Machine-learning estimates, not calculations

formula & functional & remark & work per unit area to separate the interface into two free surfaces [J/m²] \\
\hline
I4/mmm NbGa3(001) on Pm-3m LaMg(110) & estimated r2SCAN+rVV10 & - & 2.41 \\
I4/m Ti5Te4(100) on Pnma Co2Si(100) & estimated r2SCAN+rVV10 & - & 2.74 \\
Pnma ZrGe(001) on P-3m1 Ho2O2Se(01-11) & estimated r2SCAN+rVV10 & this method failed a lab check: work of separation & 1.25 \\
BP(100) with a MgB4(101) overlayer & estimated r2SCAN+rVV10 & - & 3.33 \\